Compound, Space group, Theory, Largest phonon DOS gap [1/cm]
BaMn2S10Sc4Sn, "Amm2, #38", ML-r2SCAN, 5